Estimates, from a fitted model

Columns: ML-estimated Debye temperature θ_D [kelvins]; ML-estimated formation enthalpy [eV/atom]; ML-estimated thermal conductivity κ [W/(cm K)]; ML-estimated bulk modulus [GPa]
LaPt1.51Si0.49, 220 -1.11 0.107 125
Tm2Mo3Cl, 260 -0.54 0.146 120
CdGeAsSb, 220 -0.07 0.0277 61
La2Co0.76Fe0.24, 150 -0.09 0.0080 35.3
Co1.4Fe0.6CrGa, 400 -0.15 0.055 181
TiCo1.9Ni0.1Si, 500 -0.65 0.186 202
SnIr3N, 240 -0.04 0.136 246
V5Ru2, 500 -0.32 0.465 226
NiAsRh2, 320 -0.37 0.176 201
K2BaSnSe4, 170 -1.36 0.0092 20.2
Ca3Cd2P4, 340 -0.94 0.0249 57
Li0.3TaS0.8O1.2, 320 -2.19 0.0349 125
Ho3Lu39Co, 180 -0.11 0.071 49.6
Sb2SPt, 240 -0.47 0.0319 97
Si3Ge2Au, 330 0.01 0.144 98
AuS2Tl3, 100 -0.31 0.0059 23.2
Ta0.92W0.08Se2, 200 -0.87 0.0426 48.8
PdCuSn2 (P-3m1), 240 -0.34 0.452 95
NiPt8, 260 0.00 0.53 278
BaRu2, 160 0.17 0.077 91
NbOS, 350 -1.96 0.0448 87
Ta2V2.3Si1.7, 410 -0.51 0.152 207
Hf2Ta7As2P3, 340 -0.82 0.123 204
Na0.88Nb3O0.33N3.67 (P63/mcm), 500 -1.23 0.126 231